Estimated by a model fitted to DFT

Compound & Space group & System & Functional & Pairing energy (positive if bound) for Nᵢ⁺³ + vanadiumᵢ⁺³ -> (Nᵢ-vanadiumᵢ)⁺⁶ [eV] \\
\hline
monoclinic HfO2 & P21/c & interstitial N next to interstitial vanadium (V, which isn't a vacancy) & ML-predicted HSE06 hybrid DFT & -1.52 \\